NaHoW2O8 [P2/c]
functional: ML-r²SCAN
Debye temperature of the mean phonon frequency: 718 K

V2(PO4)3 [Fdd2]
functional: ML-r²SCAN+U
Debye temperature of the mean phonon frequency: 990 K

NaSn2As3 [Cc]
functional: ML-r²SCAN+rVV10
Debye temperature of the mean phonon frequency: 275 K

yttrium orthotantalate [P2/c]
functional: ML-r²SCAN
Debye temperature of the mean phonon frequency: 706 K

SrHf2O5 [C2/m]
functional: ML-r²SCAN
Debye temperature of the mean phonon frequency: 617 K

CsIn3 [I-4m2]
functional: ML-r²SCAN
Debye temperature of the mean phonon frequency: 155 K

Sr2Ca2As2S [I4/mmm]
functional: ML-r²SCAN+rVV10
Debye temperature of the mean phonon frequency: 287 K

Cd2NiSiO6 [R-3]
functional: ML-r²SCAN+U
Debye temperature of the mean phonon frequency: 746 K

CH5FO4PGd [P2_12_12_1]
functional: ML-r²SCAN+rVV10
Debye temperature of the mean phonon frequency: 1736 K

NiGeTeO6 [P-31c]
functional: ML-r²SCAN+U
Debye temperature of the mean phonon frequency: 805 K

KYGeO4 [P2_1]
functional: ML-r²SCAN+rVV10
Debye temperature of the mean phonon frequency: 644 K

HgIn4Te3 [P2/c]
functional: ML-r²SCAN+rVV10
Debye temperature of the mean phonon frequency: 145 K